Estimated by a model fitted to DFT

hexagonal NbAu₂(10-10)/cubic ScPd₃(100) stack by estimated r²SCAN+rVV10 → work of interfacial separation 4.6 J/m2